Surrogate-model predictions (not calculations).

C₃H₄N₉O₃Rb (P1̄, no. 2) was studied in ML-r2SCAN+rVV10, where its predicted VBM–CBM gap equals 2.8 eV.
Zr₄Pt₁₂As (Im3̄m, no. 229) was studied in ML-r²SCAN, where its predicted VBM–CBM gap equals 0.0 eV.